Estimates for ideal, clean interfaces

1. tetragonal FePd (101)/trigonal BaMg2Sb2 (10-11) junction: ML-estimated r2SCAN+rVV10 (remark: this method failed a lab check: work of separation) W_sep 1.52 J/m²